P on In's site in In7AlP8 (space group F-43m) was studied in ML-HSE06 hybrid DFT (remark: further charges may be stable), where its (1-/0) thermodynamic transition level above the valence band edge equals 1.74 eV.
The (110) surface of Tm2GeTe4 (space group P1) (from the bulk band edges) was studied in ML-r2SCAN+rVV10 (remark: 4f levels left out), where its ionization potential (IP) equals 5.18 eV.
As4Si2W (space group R3m, rhombohedral) (300 K) was studied in ML-r2SCAN meta-GGA, where its κ_lat without phonon-isotope scattering equals 41 W/(m K).
O24PdRuSr5Ti5(110) (space group P-1, triclinic) was studied in ML-r2SCAN meta-GGA, where its ionization potential (IP) equals 5.75 eV.
Within ML-r2SCAN+rVV10, the zirconium trisulfide monolayer/copper(110) interface is found to have a rigid work of separation of 1.98 J/m².
Within ML-r2SCAN meta-GGA, BiLuO3 (space group C2/c, monoclinic) is found to have an electron band mass of 0.63 m₀.
Co4Mn5Sn4Ti2V (space group P-42m, tetragonal) was studied in ML-r2SCAN meta-GGA, where its ΔEf equals -0.19 eV atom⁻¹.
Within ML-r2SCAN meta-GGA, a neutral missing B atom (VB) in Al2B2Co5Ni (space group P4/mbm, tetragonal) (B-rich conditions) is found to have a formation energy of 1.76 eV.
CaHfLa2O6 (space group R3, rhombohedral) was studied in ML-r2SCAN meta-GGA, where its electron band mass equals 2.43 m₀.
Within ML-r2SCAN meta-GGA, Ca4N4Zr (space group P-1, triclinic) is found to have an average lattice thermal conductivity κL at 300 K without isotope scattering (Boltzmann transport equation, r2SCAN) of 5.7 W/(m K).
Within ML-r2SCAN+rVV10, GaNaO6Si2(100) (space group C2/c, monoclinic) is found to have an ionization potential (IP) of 6.90 eV.
Within an ML model of the study of a defect (r2SCAN, against HSE06's band edges), Co substituting for In (CoIn) in CuInS4Zn2 (space group I-42m, tetragonal) (remark: further charges may be stable) is found to have an E_form (mid-gap Fermi level, growth conditions favoring the defect) of 0.20 eV.